Estimated by a model fitted to DFT

Fm-3m InTe(100) on Cmcm ZrSi(111) by surrogate r2SCAN+rVV10 → work of separation 1.11 J/m²
monoclinic Ga$_2$O$_3$ (100)/Ba$_2$In$_2$O$_5$ (100) stack by surrogate r2SCAN+rVV10 → work of separation 1.28 J/m²
Y$_2$C (0001)/HfW$_2$ (111) stack by surrogate r2SCAN+rVV10 → work of separation 3.25 J/m²
ScB$_{12}$ (110)/Ta$_6$S (100) stack by surrogate r2SCAN+rVV10 → work of separation 4.98 J/m²
ZrRh$_3$ (100)/Pt (111) stack by surrogate r2SCAN+rVV10 → work of separation 4.99 J/m²
HfSe$_3$ (10$\bar{1}$)/TlInS$_2$ (0001) stack by surrogate r2SCAN+rVV10 → work of separation 0.27 J/m²
R-3m Bi3Se4(0001) on Im-3m Ta(110) by surrogate r2SCAN+rVV10 → work of separation 3.35 J/m²
PtGe (001)/bixbyite-type Pr$_2$O$_3$ (100) stack by surrogate r2SCAN+rVV10 (remark: this method failed a lab check: work of separation) → work of separation 1.27 J/m²